Estimated by a model fitted to DFT

Crystal	Theory	Remark	Work of separation [J/m²]
DyH2(111)/K3P(0001) stack	ML-predicted r2SCAN+rVV10	this method failed a lab check: work of separation	0.39
Ti2AlN(0001)/Sc2Se3(001) stack	ML-predicted r2SCAN+rVV10	this method failed a lab check: work of separation	2.02
Ca(110)/Pt3Ge(112) stack	ML-predicted r2SCAN+rVV10	-	3.8
Rh2P(111)/WSe2(0001) stack	ML-predicted r2SCAN+rVV10	this method failed a lab check: work of separation	0.77
Pt(100)/Pt3Ge2(001) stack	ML-predicted r2SCAN+rVV10	-	3.32
Pm-3m FeRh(111) on P42/mnm MoO2(101)	ML-predicted r2SCAN+rVV10	-	2.85
Ti2O(0001)/Pd2B(010) stack	ML-predicted r2SCAN+rVV10	-	4.32
Ga(010)/RhSi(110) (FeSi structure) stack	ML-predicted r2SCAN+rVV10	this method has passed no lab check, and failed one on pairs that react	2.14
Sc3InN(111)/MgO2H2(0001) stack	ML-predicted r2SCAN+rVV10	this method failed a lab check: work of separation	0.55
Ti2AlC(0001)/Cr5B3(101) stack	ML-predicted r2SCAN+rVV10	-	5.23
Fd-3m LaRu2(111) on P42/mnm IrO2(101)	ML-predicted r2SCAN+rVV10	-	3.59
Imma BaAg2(011) on Pm-3m Pd3Sn(110)	ML-predicted r2SCAN+rVV10	-	2.24
Co2FeAl(111)/NdCd(111) stack	ML-predicted r2SCAN+rVV10	-	3.24
LuPd(100)/Li2AgSb(110) stack	ML-predicted r2SCAN+rVV10	this method failed a lab check: work of separation	1.88
ScSi(111)/TiC(100) stack	ML-predicted r2SCAN+rVV10	-	2
LiTl(111)/Zr(0001) stack	ML-predicted r2SCAN+rVV10	-	2.1